These calculated values have been blurred a little, so none is exact

When P on Si's site next to interstitial H in Si2N2O (Cmc21) is calculated with approximate HSE (remark: P_Si–H_i(+2) is lower with its parts further apart), the E_bind (P_Si⁺ + Hᵢ⁺ -> (P_Si-Hᵢ)²⁺, positive = bound) is -0.78 eV.
We ran approximate HSE on O on As's site next to interstitial H in zinc-blende GaAs (F-43m) and found that its E_bind (O_As⁺ + Hᵢ⁻ -> (O_As-Hᵢ)⁰, positive = bound) is 1.86 eV.
We ran approximate HSE on B on Ge's site next to Ga on Si's site in zinc-blende SiGe (F-43m) (an ordered alloy) and found that its E_bind (B_Ge⁻ + Ga_Si⁻ -> (B_Ge-Ga_Si)²⁻, positive = bound) is -0.21 eV.
We ran approximate HSE on the Si–Y complex (SiGe–YGe) in hexagonal germanium(IV) oxide (remark: Si_Ge–Y_Ge can rearrange into a lower defect; the host may rearrange around Si_Ge–Y_Ge(+1); Y_Ge can rearrange into a lower defect; the host may rearrange around Y_Ge(+1)) and found that its E_bind (Si_Ge⁰ + Y_Ge⁺ -> (Si_Ge-Y_Ge)⁺, positive = bound) is 0.35 eV.
When the La–Mg complex (LaHf–MgHf) in m-hafnium(IV) oxide is calculated with approximate HSE, the E_bind (La_Hf⁻ + Mg_Hf²⁻ -> (La_Hf-Mg_Hf)³⁻, positive = bound) is 0.05 eV.
We ran approximate HSE on the Be–N complex (BeC–NC) in cubic diamond (carbon) and found that its E_bind (neutral pair from neutral constituents, positive = bound) is 5.4 eV.
We ran approximate HSE on the Si–Si complex (SiLa–SiLa) in hexagonal lanthanum sesquioxide (P3̄m1, #164) and found that its E_bind (Si_La⁺ + Si_La⁺ + h⁺ -> (Si_La-Si_La)³⁺, positive = bound) is 0.56 eV.
We ran approximate HSE on an indium–phosphorus divacancy (VIn–VP) in zinc blende indium monophosphide (remark: v_In can rearrange into a lower defect) and found that its E_bind (EF at midgap, positive = bound) is 2.67 eV.
We ran approximate HSE on the Mg–H complex (Mg_Al–Hᵢ) in θ-aluminum(III) oxide (C2/m, #12) and found that its E_bind (neutral pair from neutral constituents, positive = bound) is 5.93 eV.
When the C–C complex (CO–CO) in low quartz (silicon(IV) oxide) is calculated with approximate HSE, the E_bind (C_O⁻ + C_O⁰ -> (C_O-C_O)⁻, positive = bound) is 4.08 eV.
We ran approximate HSE on the Pt–Li complex (Pt_Si–Liᵢ) in diamond cubic elemental silicon (Fd3̄m, #227) and found that its E_bind (Pt_Si⁰ + Liᵢ⁺ -> (Pt_Si-Liᵢ)⁺, positive = bound) is 0.07 eV.
When the C–Ti complex (CN–TiSi) in beta-trisilicon tetranitride is calculated with approximate HSE, the E_bind (C_N⁰ + Ti_Si⁰ -> (C_N-Ti_Si)⁰, positive = bound) is -0.21 eV.
When the C–Ga complex (CO–GaZr) in monoclinic zirconium(IV) oxide (P2₁/c, #14) is calculated with approximate HSE (remark: the host may rearrange around C_O(+4)), the E_bind (C_O⁴⁺ + Ga_Zr⁻ -> (C_O-Ga_Zr)³⁺, positive = bound) is 2.95 eV.
When the Be–vacancy complex (BeB–VB) in h-boron nitride is calculated with approximate HSE (remark: Be_B–v_B(0) can rearrange into a lower defect; Be_B–v_B(0) has rearranged away from the named sites; Be_B–v_B can rearrange into a lower defect; v_B can rearrange into a lower defect), the E_bind (neutral pair from neutral constituents, positive = bound) is 2.21 eV.
We ran approximate HSE on the Ga–Ga complex (GaHf–GaHf) in HfZrO₄ (hafnium zirconate) (Pc, #7) (atomically ordered alloy) and found that its E_bind (EF at midgap, positive = bound) is 0.11 eV.
When the C–Li complex (CN–LiGa) in wurtzite gallium mononitride (P6₃mc, #186) is calculated with approximate HSE (remark: C_N–Li_Ga(+3) can rearrange into a lower defect; C_N–Li_Ga can rearrange into a lower defect; the host may rearrange around C_N(+3)), the E_bind (C_N³⁺ + Li_Ga⁰ -> (C_N-Li_Ga)³⁺, positive = bound) is 5.8 eV.